Formula & Symmetry & Method & Predicted E_g [eV] \\
\hline
monoclinic C6H6Cl2BaNO3S & P21/c & ML-HSE06 & 3.93 \\
cubic Cd4TeSe3 & P-43m & ML-HSE06 & 1.39 \\
tetragonal RbBa2Ni2F11 & I4/mmm & ML-HSE06 & 3.22 \\
trigonal KSbTeO6 & P312 & ML-HSEsol & 4.69 \\